Neural-network predictions for known or invented materials.

We ran ML-r2SCAN with hybrid band edges on the GaN/a-Sc₀.₉Ba₀.₁O₁.₄₅ interface (remark: a learned potential made the glass; this method failed a lab check) and found that its conduction band discontinuity (barrier for electrons) is 1.83 eV. We ran an ML model of a dielectric-dependent hybrid with spin–orbit coupling on NaTaO3/K0.5Na0.5NbO3 on GdScO3(001) (remark: this method failed a lab check) and found that its barrier height for electrons going from the first layer to the second layer is -0.93 eV. We ran ML-r2SCAN+rVV10 with HSE06 band edges on single-layer WSSe (S side down) contacted by Ti₂CCl₂ (remark: this method failed a lab check) and found that its n-type Schottky barrier height is 0.72 eV. We ran ML-r²SCAN on the (013) surface of MgNiZn (space group Imma) and found that its E_vac − E_F is 4.04 eV. We ran ML-r²SCAN on the (131) surface of Ni8Ru2Pt18Au3 (space group C2/m) and found that its E_surf is 1.68 J/m^2. When La migration by the vacancy mechanism in LaThC (space group P4/nmm) (path: the easiest) is calculated with ML-r2SCAN on a learned potential's paths, the activation barrier for hopping is 0.88 eV. We ran ML-r²SCAN on Ni₂Co₅ (space group C2/m) and found that its predicted bandgap is 0.00 eV. When amorphous SiO2/HfO2 with an oxide layer of 75% W and 25% Sr is calculated with ML-r²SCAN (remark: a learned potential made the glass; this method failed a lab check; the HfO2 is largely crystalline), the V_t shift is -0.499 V. When Si0.6875Ge0.28125Sn0.03125/Si on Si0.5Ge0.5(001) is calculated with ML-HSE06 with spin–orbit coupling (remark: this method failed a lab check), the barrier height for electrons going from the first layer to the second layer is -0.31 eV. When a (3 1 1̄)-oriented surface of Ba₄TeO₃ (space group C2/m) is calculated with ML-r2SCAN+rVV10, the IP is 3.28 eV. We ran ML-r²SCAN on Tl₄TeSe₄ (space group C2/m) and found that its ħω_p (r²SCAN) is 1.53 eV. When AuPtSe (space group P3m1) is calculated with ML-r2SCAN+rVV10, the predicted bandgap is 0.00 eV. We ran ML-r²SCAN on Sr₅Cu₂B₂Pb₃S₁₂ (space group P2₁) and found that its shear modulus of elasticity is 21.2 GPa. We ran ML-r²SCAN on Zn₅Ba₂Ge₃ (space group Ibam) and found that its ħω_p (r²SCAN) is 3.30 eV. When Ba4CuSb3O12 (space group Im-3m) is calculated with ML-r²SCAN, the free-carrier plasma frequency is 1.07 eV. When single-layer ZrS₂ contacted by Ag(110) is calculated with ML-r2SCAN+rVV10, the unrelaxed work of adhesion is 0.92 J/m^2. We ran ML-r2SCAN with HSE06 band edges on the CrSi/Si(001) contact (remark: this method failed a lab check) and found that its n-type Schottky barrier height is 0.59 eV. When the ZrNi₂Si₂/4H-SiC(0001̄) contact is calculated with ML-r²SCAN, the areal energy density of the interface is 1.65 J/m^2. When amorphous Ge₁₃C₆Te₈₁ is calculated with ML-r2SCAN+rVV10 (remark: a learned potential made the glass), the ρ is 5.42 g/cm3. We ran ML-r2SCAN+rVV10 on RbAg2CuSe2 (space group C2/m) and found that its electron effective mass m* is 0.42 mₑ. We ran ML-HSE06+D3 on La3Sc5O12 (space group Ia-3d) (remark: without LO-TO splitting) and found that its highest phonon wavenumber at q = 0 (without LO–TO splitting) is 735 cm-1. When bilayer BaSnF4 is calculated with ML-r2SCAN+rVV10 (remark: this method failed a lab check), the ideal work of separation is 0.322 J/m^2. We ran ML-r²SCAN on a (101̄2)-oriented surface of Ga₇Ni₂Sc₃ (space group P3̄m1) and found that its E_surf is 1.36 J/m^2. When the Re(0001)–aluminium diboride-type ScB₂(101̄1) interface is calculated with ML-r2SCAN+rVV10 (remark: this method failed a lab check), the work of separation W_sep is 3.99 J/m^2. We ran ML-r²SCAN on the AuIn₂/4H-SiC(0001̄) contact and found that its areal energy density of the interface is 1.90 J/m^2. We ran ML-r²SCAN on Ge₃ZnGa₂ (space group P4/mmm) and found that its free-carrier plasma frequency is 8.36 eV. We ran ML-r2SCAN+rVV10 on CsPb2F5 (space group I4/mmm) and found that its enthalpy of formation is -2.67 eV/atom. When Ta4Au4C3 (space group P2/m) is calculated with ML-r²SCAN, the predicted bandgap is 0.00 eV. When Ho3TcO8 (space group P21/c) is calculated with ML-r²SCAN, the effective mass of a hole (m*_h) is 5.6 mₑ. When AuRbTe (space group C2/m) (temperature: 300) is calculated with ML-r²SCAN, the isotropic average of the lattice thermal conductivity tensor at room temperature without isotopic disorder (phonon Boltzmann equation, r2SCAN meta-GGA) is 0.57 W/m·K. We ran ML-HSE06 with spin–orbit coupling on In₀.₆₈₇₅Ga₀.₃₁₂₅As₀.₇₅Sb₀.₂₅/In₀.₁₈₇₅Al₀.₈₁₂₅As₀.₁₈₇₅Sb₀.₈₁₂₅, pseudomorphic on GaSb(001) (remark: this method failed a lab check) and found that its barrier height for electrons going from the first layer to the second layer is 1.28 eV. When Ga₂Zn₂PrLi (space group Cmmm) is calculated with ML-r²SCAN, the resistivity ρ at 300 K is 27.5 micro-ohm cm.